Estimates, from a fitted model

For each compound: ML-estimated band gap [electronvolts]; ML-estimated melting point [K]; ML-estimated linear coefficient of thermal expansion [ppm/°C]
Cu2AsH12Ti4Cl5, 1.9 685 19
Sb2Se0.27S2.73, 1.5 801 19
Rb1.56Hf6.75Ni1.25O16, 4.0 2326 7.4
Ni9Ag6P8O32, 3.9 1330 12
GdPrS3, 2.1 1885 12
K2Hg2W3O12, 3.5 1022 17
YLuO3, 5.9 2587 8
RbPrSnSe4, 2.0 1182 18
CsSe, 2.0 890 30
Na2Sn2S3 (space group R-3m), 1.9 886 23
Cd3Er2(SCl4)2, 4.1 960 19
CuGa0.74In0.26S2, 2.1 1375 9
Ho0.9Pr0.1VO4, 3.7 2028 4.5
La2DyFeO6, 2.2 2222 9
CoBi2Se2F5, 1.7 881 18
CaTeMo2O9, 3.3 1104 12
Mo3Ni2S8, 0.58 1316 12
CaZnH4 (space group Cmc2_1), 4.2 722 18
CsBaH3, 4.1 921 20
Tl0.8Cs0.2DyTe2, 1.1 1485 17
NaGa(SiSe3)2, 2.8 960 13
Ba3NdNb3O12 (space group R-3), 4.1 1827 11
Li2Al2B2O7 (space group P-31c), 7.1 1344 11
CsLu0.95Gd0.05Se2, 3.1 1728 16
Co(CeO2)2, 2.5 2065 12
Na6PS5Br, 3.3 1028 31
Zn0.96Ba0.04O, 3.2 2006 5.4
Ba0.33Rb0.67Fe2S3, 0.68 1264 19
Ge0.9Cu0.1S2, 2.3 941 11
Ba2F7In, 7.2 1346 19
Ba9B2C4Br8, 1.7 1176 19
Lu3Si5N9O, 4.2 2217 4.1